# ML estimates (not simulated directly)

| Crystal | Space group | System | Functional | Remark | Result |
|---|---|---|---|---|---|
| aluminum boron titanium silicon oxide glass (Al₀.₅₁B₀.₁₇Ti₀.₁₇Si₀.₁₅O₁.₆₆) | - | - | ML-r2SCAN with HSE06's shift | a learned potential made the glass; this method failed a lab check | refractive index (633 nm) 1.73 |
| Y₂MnS₄ | Fd-3m | for T = 300 K | ML-DFT (r2SCAN) | - | frequency at which the normalised accumulated lattice thermal conductivity reaches 50% 40 cm-1 |
| Pd₉Sn₃Zn₁₂Ba₂Se₄ | P-4m2 | - | ML-r2SCAN+rVV10 | - | E_coh 3.5 eV/atom |
| Mn₂CoCr | I4/mmm | - | ML-DFT (r2SCAN) | - | absolute spin polarisation at the Fermi level 56 % |
| Zn(0001)–C-ended tungsten carbide-type MoC(0001) interface | - | - | ML-r2SCAN+rVV10 | - | interfacial distance 1.6 Å |
| VP2Pd10Pt16Rh | C2/m | - | ML-DFT (r2SCAN) | - | imaginary part of the dielectric constant due to interband transitions at 1.5 eV 38 |
| BWO₃ | R-3 | - | ML-hybrid DFT (HSE06) | - | estimated smallest direct gap 2.6 eV |
| TiAl(101) on BaSO4(100) (baryte structure) | - | - | ML-r2SCAN+rVV10 | this method failed a lab check | effective work of adhesion min(W_sep, 2γ_metal) 0.7 J m-2 |
| Pd2ZnMnS4 | I-42m | - | ML-DFT (r2SCAN) | - | transport spin polarization 66 % |
| BiScSr | I4/mmm | - | ML-r2SCAN+rVV10 | - | imaginary part of the dielectric constant due to interband transitions at 2 eV 5.5 |
| Sc8As3Se4S | R-3m | - | ML-DFT (r2SCAN) | - | imaginary part of the dielectric constant due to interband transitions at 1.5 eV 4.1 |
| In₂ZrBa₃TeO₇ | Cmmm | - | ML-DFT (r2SCAN) | - | index of refraction 2.2 |
| TlBS₃ | Cc | - | ML-DFT (r2SCAN) | - | hydrostatic charge coefficient d_h (absolute value) 10.7 pC/N |
| Cr₂MnSrF₈ | Pcca | - | ML-r2SCAN+U | - | stiffness coefficient c12 47 GPa |
| Al₃KCs₂F₁₂ | R-3m | - | ML-DFT (r2SCAN) | - | estimated change in band gap per unit volumetric strain -6.5 eV |
| Fm-3m ZrN(100) on P63/mmc Hf(10-11) | - | - | ML-r2SCAN+rVV10 | - | contact potential difference V_CPD -1.8 eV |